Machine-learning estimates, not calculations

1. tetragonal MoO2(001) deposited on trigonal Ti6O(10-10): ML-estimated r2SCAN+rVV10 work of separation W_sep 4.93 J m-2
2. cubic LuPd(110) deposited on orthorhombic Sc2Se3(001): ML-estimated r2SCAN+rVV10 (remark: this method failed a lab check: work of separation) work of separation W_sep 1.31 J m-2
3. hexagonal Be(0001) deposited on rhombohedral Ca2AsI(10-14): ML-estimated r2SCAN+rVV10 (remark: this method failed a lab check: work of separation) work of separation W_sep 0.94 J m-2
4. rock-salt TbTe(100) deposited on hexagonal LaCu2(0001): ML-estimated r2SCAN+rVV10 work of separation W_sep 1.43 J m-2
5. tetragonal InGaAs2(100) [zincblende (110)] deposited on tetragonal AlInP2(100) [zincblende (110)]: ML-estimated r2SCAN+rVV10 work of separation W_sep 1.89 J m-2
6. P6/mmm MgB2(10-10) on Pm-3m PdCu3(110): ML-estimated r2SCAN+rVV10 work of separation W_sep 3.9 J m-2
7. cubic CoGa(110) deposited on tetragonal CoGa3(100): ML-estimated r2SCAN+rVV10 work of separation W_sep 2.58 J m-2
8. cubic LaRu2(100) deposited on orthorhombic TiSi(001): ML-estimated r2SCAN+rVV10 work of separation W_sep 3.66 J m-2
9. P-3m1 Sb2Te(0001) on P-3m1 MgBe2N2(0001): ML-estimated r2SCAN+rVV10 (remark: this method failed a lab check: work of separation) work of separation W_sep 0.3 J m-2
10. sulvanite-type Cu3VSe4(110) deposited on tetragonal BaTiO3(110): ML-estimated r2SCAN+rVV10 work of separation W_sep 0.83 J m-2
11. monoclinic Pd5B2(100) deposited on tetragonal W2B(101): ML-estimated r2SCAN+rVV10 work of separation W_sep 4.15 J m-2
12. La(001) on Sr2TiO4(001) (K2NiF4 structure): ML-estimated r2SCAN+rVV10 (remark: this method failed a lab check: a work of adhesion's change between two substrates) work of separation W_sep 1.17 J m-2
13. cubic Ir(111) deposited on half-Heusler VFeSb(110): ML-estimated r2SCAN+rVV10 (remark: this method failed a lab check: work of separation) work of separation W_sep 4.52 J m-2
14. fcc Al(111) deposited on β-Mo2N(001): ML-estimated r2SCAN+rVV10 work of separation W_sep 2.84 J m-2
15. A15 Nb3Au(110) deposited on rhombohedral Sr3P2O8(01-12): ML-estimated r2SCAN+rVV10 (remark: this method failed a lab check: work of separation) work of separation W_sep 1.76 J m-2
16. tetragonal YSi2(001) deposited on cubic HfW2(110): ML-estimated r2SCAN+rVV10 work of separation W_sep 4.32 J m-2